Estimated by a model fitted to DFT

{"formula": "AgMg (110) on top of Y2SiO5 (001)", "xc": "ML-predicted r2SCAN+rVV10", "remark": "this method failed a lab check: a work of adhesion's change between two substrates", "W_sep [J m⁻²]": 0.94}
{"formula": "orthorhombic TaNi3 (001) on top of monoclinic Ni3Sn4 (100)", "xc": "ML-predicted r2SCAN+rVV10", "W_sep [J m⁻²]": 3.56}
{"formula": "I4/mmm WSi2(101) on I-43d Y2C3(100)", "xc": "ML-predicted r2SCAN+rVV10", "W_sep [J m⁻²]": 2.36}
{"formula": "hexagonal Ta2GaC (0001) on top of cubic Laves phase YPt2 (111)", "xc": "ML-predicted r2SCAN+rVV10", "W_sep [J m⁻²]": 5.01}
{"formula": "Fm-3m Pt(111) on F-43m ZnSe(110)", "xc": "ML-predicted r2SCAN+rVV10", "remark": "this method failed a lab check: work of separation", "W_sep [J m⁻²]": 1.67}
{"formula": "triclinic Ca2V2O7 (001) on top of monoclinic LuTaO4 (010)", "xc": "ML-predicted r2SCAN+rVV10", "W_sep [J m⁻²]": 0.79}
{"formula": "Pm-3m Cu3Au(100) on P63mc CdSe(10-10)", "xc": "ML-predicted r2SCAN+rVV10", "remark": "this method failed a lab check: work of separation", "W_sep [J m⁻²]": 1.3}
{"formula": "P4/nmm PbClF(001) on Fm-3m HgF2(100)", "xc": "ML-predicted r2SCAN+rVV10", "W_sep [J m⁻²]": 0.83}
{"formula": "cubic GeTe (110) on top of tetragonal Pb2ZrTiO6 (100) [perovskite (110)]", "xc": "ML-predicted r2SCAN+rVV10", "W_sep [J m⁻²]": 0.85}
{"formula": "Hf (0001) on top of Sr-terminated SrSnO3 (010)", "xc": "ML-predicted r2SCAN+rVV10", "remark": "this method failed a lab check: a work of adhesion's change between two substrates", "W_sep [J m⁻²]": 1.65}
{"formula": "orthorhombic IrGe (001) on top of tetragonal ZrO2 (100)", "xc": "ML-predicted r2SCAN+rVV10", "remark": "this method failed a lab check: work of separation", "W_sep [J m⁻²]": 1.21}
{"formula": "Pm-3m TiRu(111) on Im-3m K(110)", "xc": "ML-predicted r2SCAN+rVV10", "W_sep [J m⁻²]": 1.21}
{"formula": "cubic BaS (100) on top of cubic K2PtCl6 (100)", "xc": "ML-predicted r2SCAN+rVV10", "W_sep [J m⁻²]": 0.34}
{"formula": "P-3m1 MgBe2N2(0001) on P63/mmc MoTe2(0001)", "xc": "ML-predicted r2SCAN+rVV10", "W_sep [J m⁻²]": 0.35}
{"formula": "cubic Ti2C (100) on top of tetragonal Sn (100)", "xc": "ML-predicted r2SCAN+rVV10", "W_sep [J m⁻²]": 2.37}
{"formula": "I41/amd Sn(101) on Pm-3m TbMg(100)", "xc": "ML-predicted r2SCAN+rVV10", "W_sep [J m⁻²]": 2.47}
{"formula": "rhombohedral KYS2 (10-14) on top of cubic ZnSe2 (110)", "xc": "ML-predicted r2SCAN+rVV10", "W_sep [J m⁻²]": 0.6}
{"formula": "orthorhombic HfSi (210) on top of monoclinic Ni3Sn4 (100)", "xc": "ML-predicted r2SCAN+rVV10", "W_sep [J m⁻²]": 2.86}
{"formula": "Fm-3m NiSi2(111) on P63/mmc Tb(10-11)", "xc": "ML-predicted r2SCAN+rVV10", "W_sep [J m⁻²]": 3.58}
{"formula": "C15 LuIr2 (111) on top of cubic Laves phase YPt2 (111)", "xc": "ML-predicted r2SCAN+rVV10", "W_sep [J m⁻²]": 5.1}
{"formula": "Pt (111) on top of Sr2TiO4 (001)", "xc": "ML-predicted r2SCAN+rVV10", "remark": "this method failed a lab check: a work of adhesion's change between two substrates", "W_sep [J m⁻²]": 1.18}
{"formula": "CsCl-type SmRh (111) on top of antifluorite Be2C (111)", "xc": "ML-predicted r2SCAN+rVV10", "remark": "this method failed a lab check: work of separation", "W_sep [J m⁻²]": 2.19}
{"formula": "Pm-3m SrTl(111) on Fm-3m Ir(100)", "xc": "ML-predicted r2SCAN+rVV10", "W_sep [J m⁻²]": 3.27}
{"formula": "Pm-3n Nb3Au(110) on Fddd Sc2S3(001)", "xc": "ML-predicted r2SCAN+rVV10", "remark": "this method failed a lab check: work of separation", "W_sep [J m⁻²]": 2.25}
{"formula": "rhombohedral Bi2Se3 (0001) on top of hexagonal MoS2 (0001)", "xc": "ML-predicted r2SCAN+rVV10", "W_sep [J m⁻²]": 0.24}
{"formula": "L12 VIr3 (110) on top of rock-salt KH (100)", "xc": "ML-predicted r2SCAN+rVV10", "remark": "this method failed a lab check: work of separation", "W_sep [J m⁻²]": 1.47}
{"formula": "fcc Pt (110) on top of cubic ThN (100)", "xc": "ML-predicted r2SCAN+rVV10", "W_sep [J m⁻²]": 3.98}
{"formula": "tetragonal Ta2Se (001) on top of cubic Ir (110)", "xc": "ML-predicted r2SCAN+rVV10", "W_sep [J m⁻²]": 1.73}
{"formula": "Pnnm Pd2B(010) on P212121 KAs(001)", "xc": "ML-predicted r2SCAN+rVV10", "remark": "this method failed a lab check: work of separation", "W_sep [J m⁻²]": 1.14}
{"formula": "orthorhombic RuP2 (101) on top of cubic ZnGa2O4 (100)", "xc": "ML-predicted r2SCAN+rVV10", "W_sep [J m⁻²]": 2.17}
{"formula": "cubic Ni3Ge (110) on top of orthorhombic ZrGe2 (010)", "xc": "ML-predicted r2SCAN+rVV10", "W_sep [J m⁻²]": 3.97}
{"formula": "R-3m PtCoO2(01-12) on Pnma Pt2Ge3(100)", "xc": "ML-predicted r2SCAN+rVV10", "W_sep [J m⁻²]": 2.21}